Crystal & Space group & Functional & R(650 nm) [%] \\
\hline
orthorhombic SrAu3Ga3 & Pbcn, No. 60 & ML-DFT (r2SCAN) & 69.0 \\
cubic CrBe3 & Pm-3m, No. 221 & ML-DFT (r2SCAN) & 51.4 \\
LaYAl4In3Ni2 & P3m1 & ML-DFT (r2SCAN) & 55.9 \\
tetragonal La5PdSb4 & I4/mmm, No. 139 & ML-r2SCAN+rVV10 & 36.9 \\
tetragonal Sc4Ag3Sn & I4/mmm, No. 139 & ML-DFT (r2SCAN) & 45.9 \\
monoclinic Ba6ZnCl2 & C2/m, No. 12 & ML-r2SCAN+rVV10 & 49.7 \\
orthorhombic Sr4Cu3In & Pmm2, No. 25 & ML-DFT (r2SCAN) & 63.1 \\
orthorhombic Ta6TiCo2Si3 & Pmmm, No. 47 & ML-DFT (r2SCAN) & 55.8 \\
monoclinic LaPd8Sn2 & C2/m, No. 12 & ML-DFT (r2SCAN) & 56.1 \\
rhombohedral Hf2AsTe2 & R-3m, No. 166 & ML-r2SCAN+rVV10 & 35.9 \\
orthorhombic K3GePt6 & Pnnm, No. 58 & ML-DFT (r2SCAN) & 50.7 \\
tetragonal Sc3Ga2Au & P4/mmm, No. 123 & ML-DFT (r2SCAN) & 57.5 \\
tetragonal SrLaHfGe2C2 & P4mm, No. 99 & ML-DFT (r2SCAN) & 47.0 \\
orthorhombic ZrV2CuRu64 & Pmm2, No. 25 & ML-DFT (r2SCAN) & 70.5 \\
rhombohedral Bi4Sb3Te & R3m, No. 160 & ML-r2SCAN+rVV10 & 82.7 \\
tetragonal Hf2AuGa2 & P4/mbm, No. 127 & ML-DFT (r2SCAN) & 49.7 \\
YbTl3 & Pm-3m & ML-DFT (r2SCAN) & 86.1 \\
orthorhombic Zr7TiGaIr7 & Cmmm, No. 65 & ML-DFT (r2SCAN) & 56.0 \\
Sc2HfFe2 & P-3m1 & ML-DFT (r2SCAN) & 52.7 \\
hexagonal Y3Mg3AgIn2 & P-62m, No. 189 & ML-DFT (r2SCAN) & 60.7 \\
BaAg2Zn5 & Immm & ML-DFT (r2SCAN) & 77.2 \\
rhombohedral La8Ti8Al30Pd7 & R-3m, No. 166 & ML-DFT (r2SCAN) & 57.2 \\
Sr2PdAuAl4 & Imm2 & ML-DFT (r2SCAN) & 53.6 \\
hexagonal SrSc5 & P-6, No. 174 & ML-DFT (r2SCAN) & 54.1 \\